Predictions of a model fitted to DFT for real and hypothetical materials:

[ML-r2SCAN meta-GGA] Au9BaSb2 in R-3m: incompressibility = 94 GPa
[ML-r²SCAN+U] V4FeMnO12 in C2: E_f = -2.24 eV atom⁻¹
[ML-r2SCAN meta-GGA] Ga2Cu3La in Cmmm, (201) surface plane: E_surf = 1.23 J m-2
[ML-r2SCAN meta-GGA] ZrS2O8 in Pmn2_1: total (electronic + ionic) dielectric constant = 9.9